{"formula": "P6_3mc BeO(11-20)/F-43m ScPtSb(110)", "xc": "ML-r2SCAN+rVV10", "remark": "this method failed a lab check", "work of separation (WoS) [J m⁻²]": 0.7}
{"formula": "WC", "sg": "P4/nmm", "case": "(001) surface", "xc": "ML-r2SCAN meta-GGA", "work function φ [eV]": 4.6}